hexagonal Ba2 Cu1 Pd1 S2 (space group P-6m2, #187) by ML-r2SCAN → plasma frequency 2.32 eV
Se45Ge29Sb26 glass by ML-r2SCAN with HSE06's shift (remark: a learned potential made the glass; this method failed a lab check) → predicted Tauc gap 0.71 eV
single-layer phosphorene supported on Pt3Sn(111) by ML-r2SCAN+rVV10 with HSE06 band edges (remark: this method failed a lab check) → electron barrier 0.44 eV
(02-27)-oriented rhombohedral As2 Be2 Sr1 surface (space group R-3m, #166), from the bulk band edges by ML-r2SCAN+rVV10 → ionization potential 3.58 eV
tetragonal Mg1 Te2 Zn1 (space group I-42d, #122) by ML-r2SCAN+rVV10 → hole mass 0.71 m_e
tetragonal As2 Os2 Sr1 (space group I4/mmm, #139) by ML-r2SCAN → bulk modulus 90 GPa
Ti(10-11)/Zr2N2S(0001) Schottky contact by ML-r2SCAN+rVV10 with HSE06 band edges (remark: this method failed a lab check) → electron barrier -0.27 eV
orthorhombic Mg1 O5 Sn2 (space group Cmcm, #63), Fe-for-Sn substitution (FeSn) by ML-DD-RSH-CAM (remark: further charges may be stable) → transition level above valence band (+1/0) 1.40 eV
tetragonal Cs1 Na1 Te1 (space group P4/nmm, #129), I-for-Te substitution (ITe) by ML-HSE06 (remark: further charges may be stable) → transition level above valence band (+1/0) 2.87 eV
Na2W2O7 (space group Pnma) by ML-r2SCAN+rVV10 → energy of formation -2.38 eV per atom
PuO2 (space group C2/c), (10-1) surface, from the bulk band edges by ML-r2SCAN → ionization potential 4.96 eV
Zn2SnGeP4O16 (space group P-1) by ML-r2SCAN → bulk modulus 83 GPa
trigonal Al5 Ga1 Hf3 Mn4 Zr1 (space group P-3, #147) by ML-r2SCAN → shear modulus 73 GPa
interface of BaSn0.25Zr0.75O3 with BaTi0.75Sn0.25O3, (001) orientation, at the in-plane lattice constant of KNbO3 by an ML model of a dielectric-dependent hybrid+SOC (remark: this method failed a lab check) → hole barrier from the first layer into the second -0.43 eV
tetragonal Hg3 La2 Na2 (space group I4/mmm, #139) by ML-r2SCAN+rVV10 → predicted band gap 0.00 eV
(1 1 3)-oriented tetragonal In5 La4 Y1 surface (space group P4/mmm, #123) by ML-r2SCAN → surface energy 0.92 J/m²